Estimates from a network trained on simulations for possibly hypothetical materials

ML-HSE06 hybrid DFT run on monoclinic Ba1 In1 Pd2 Sn2 Te4 (Cc, #9) finished: predicted band gap = 0.00 eV
ML-r2SCAN meta-GGA run on Ta8Ag (I4/mmm) finished: predicted band gap = 0.00 eV
ML-r2SCAN meta-GGA run on K6Mg14CdAg9F45 (P-1), at 300 K finished: isotopically pure lattice thermal conductivity = 1.34 W/(m K)
ML-r2SCAN meta-GGA run on monoclinic B11 C12 N9 (Pm, #6) finished: bulk modulus = 122 GPa
ML-r2SCAN+rVV10 run on UV2O7(TeO3) (P-1), (10-1) surface finished: ionization energy = 8.01 eV
ML-r2SCAN meta-GGA run on monoclinic O11 Sr1 Ti5 (P21/m, #11) (remark: without LO-TO splitting) finished: highest zone-center phonon = 871 cm⁻¹
ML-r2SCAN+rVV10 run on interface between Ir (111) and HfC (110) (remark: this method failed a lab check) finished: work of separation = 5.10 J/m²
an ML model of a learned potential run on amorphous Si0.07As0.32Te0.17Se0.44 finished: density = 4.31 g/cm³